These calculated values have been blurred a little, so none is exact

Formula & Symmetry & System & Functional & Result \\
\hline
HfZrO4 & Pc & C on O's site next to La on Hf's site, an ordered alloy & approximate HSE & transition level ε(+1/−1) measured from the VBM 3.43 eV \\
β-trisilicon tetranitride & - & C-for-N substitution neighboring a Ti-for-Si substitution & approximate HSE & transition level ε(0/−1) measured from the VBM 1.49 eV \\
monoclinic hafnium(IV) oxide & P2$_{1}$/c & Sn-for-Hf substitution neighboring a Ti-for-Hf substitution & approximate HSE & transition level ε(0/−1) measured from the VBM 3.68 eV \\
4H-SiC & P63mc & Ge on Si's site next to Mg on Si's site & approximate HSE & transition level ε(0/−1) measured from the VBM 0.77 eV \\
indium gallium zinc oxide & P2/m & N-for-O substitution neighboring a Si-for-Ga substitution, modeled as an ordered alloy & approximate HSE & transition level ε(+3/+2) measured from the VBM 0.31 eV \\